MgS0.375Te0.625/Zn0.1875Cd0.5Mg0.3125Te on Cd0.375Mg0.625Te(110) | ML-HSE06 with spin–orbit coupling (remark: this method failed a lab check) | conduction-band offset (Zn$_{0.1875}$Cd$_{0.5}$Mg$_{0.3125}$Te minus MgS$_{0.375}$Te$_{0.625}$) -0.05 eV
junction between GeSn (Sn content 12.5%) and GaP (substrate: GaAs(110)) | ML-HSE06 with spin–orbit coupling (remark: this method failed a lab check) | conduction-band offset (GaP minus Ge$_{0.875}$Sn$_{0.125}$) 0.34 eV
ZnSe0.875Te0.125/Si0.59375Ge0.40625 on Si(001) | ML-HSE06 with spin–orbit coupling (remark: this method failed a lab check) | conduction-band offset (Si$_{0.59375}$Ge$_{0.40625}$ minus ZnSe$_{0.875}$Te$_{0.125}$) -0.15 eV
junction between MgSe and MgSeTe (Te content 56.25%) (substrate: ZnTe(001)) | ML-HSE06 with spin–orbit coupling (remark: this method failed a lab check) | conduction-band offset (MgSe$_{0.4375}$Te$_{0.5625}$ minus MgSe) 0.28 eV
junction between ZnTe and MgS (substrate: In$_{0.3125}$Al$_{0.25}$Ga$_{0.4375}$As(110)) | ML-HSE06 with spin–orbit coupling (remark: this method failed a lab check) | conduction-band offset (MgS minus ZnTe) -0.21 eV
junction between In$_{0.125}$Al$_{0.875}$As$_{0.5}$P$_{0.5}$ and ZnSSe (Se content 62.5%) (substrate: GaAs(110)) | ML-HSE06 with spin–orbit coupling (remark: this method failed a lab check) | conduction-band offset (ZnS$_{0.375}$Se$_{0.625}$ minus In$_{0.125}$Al$_{0.875}$As$_{0.5}$P$_{0.5}$) -0.13 eV
junction between InAlP (In content 6.25%) and MgSSe (Se content 18.75%) (substrate: GaAs$_{0.5}$P$_{0.5}$(001)) | ML-HSE06 with spin–orbit coupling (remark: this method failed a lab check) | conduction-band offset (MgS$_{0.8125}$Se$_{0.1875}$ minus In$_{0.0625}$Al$_{0.9375}$P) 0.51 eV
junction between ZnSe and SiSn (Sn content 9.375%) (substrate: Si$_{0.25}$Ge$_{0.75}$(110)) | ML-HSE06 with spin–orbit coupling (remark: this method failed a lab check) | conduction-band offset (Si$_{0.90625}$Sn$_{0.09375}$ minus ZnSe) -0.31 eV
junction between MgTe and MgSTe (Te content 62.5%) (substrate: InSb(110)) | ML-HSE06 with spin–orbit coupling (remark: this method failed a lab check) | conduction-band offset (MgS$_{0.375}$Te$_{0.625}$ minus MgTe) -0.59 eV
In0.4375Al0.5625As0.5Sb0.5/AlAs0.3125Sb0.6875 on GaSb(001) | ML-HSE06 with spin–orbit coupling (remark: this method failed a lab check) | conduction-band offset (AlAs$_{0.3125}$Sb$_{0.6875}$ minus In$_{0.4375}$Al$_{0.5625}$As$_{0.5}$Sb$_{0.5}$) 0.22 eV
junction between Hg$_{0.5}$Zn$_{0.375}$Mg$_{0.125}$S and InAlP (In content 50%) (substrate: GaAs$_{0.3125}$P$_{0.6875}$(001)) | ML-HSE06 with spin–orbit coupling (remark: this method failed a lab check) | conduction-band offset (In$_{0.5}$Al$_{0.5}$P minus Hg$_{0.5}$Zn$_{0.375}$Mg$_{0.125}$S) 0.78 eV
GaAs0.4375P0.5625/In0.25Al0.625Ga0.125As0.3125Sb0.6875 on GaSb(001) | ML-HSE06 with spin–orbit coupling (remark: this method failed a lab check) | conduction-band offset (In$_{0.25}$Al$_{0.625}$Ga$_{0.125}$As$_{0.3125}$Sb$_{0.6875}$ minus GaAs$_{0.4375}$P$_{0.5625}$) 0.82 eV
junction between InAsP (P content 50%) and Al$_{0.625}$Ga$_{0.375}$As$_{0.125}$Sb$_{0.875}$ (substrate: AlP(001)) | ML-HSE06 with spin–orbit coupling (remark: this method failed a lab check) | conduction-band offset (Al$_{0.625}$Ga$_{0.375}$As$_{0.125}$Sb$_{0.875}$ minus InAs$_{0.5}$P$_{0.5}$) 0.23 eV
junction between Mg$_{0.0625}$Cd$_{0.0625}$Zn$_{0.875}$O and In$_{0.1875}$Al$_{0.625}$Ga$_{0.1875}$N (substrate: GaN(0001)) | ML-HSE06 with spin–orbit coupling (remark: this method failed a lab check) | conduction-band offset (In$_{0.1875}$Al$_{0.625}$Ga$_{0.1875}$N minus Mg$_{0.0625}$Cd$_{0.0625}$Zn$_{0.875}$O) 0.62 eV
In0.125Ga0.875As0.625Sb0.375/InAs on InP(110) | ML-HSE06 with spin–orbit coupling (remark: this method failed a lab check) | conduction-band offset (InAs minus In$_{0.125}$Ga$_{0.875}$As$_{0.625}$Sb$_{0.375}$) -0.38 eV
Si0.96875Ge0.03125/Si0.84375Ge0.15625 on GaP0.4375Sb0.5625(001) | ML-HSE06 with spin–orbit coupling (remark: this method failed a lab check) | conduction-band offset (Si$_{0.84375}$Ge$_{0.15625}$ minus Si$_{0.96875}$Ge$_{0.03125}$) 0.08 eV